Estimated by a model fitted to DFT

Formula, Theory, Remark, Interfacial work of separation [J m-2]
fcc Rh(100) on hexagonal SrCuAs(0001), ML-predicted r2SCAN+rVV10, this method failed a lab check: work of separation, 1.5